Machine-learning estimates, not calculations

Calculations on a nearest-neighbor pair of a Ni interstitial and a Si_Hf substitution in monoclinic HfO2 with surrogate HSE06 (remark: shallow levels aren't counted) yield a -1/-2 charge-state transition energy above the VBM of 4.91 eV.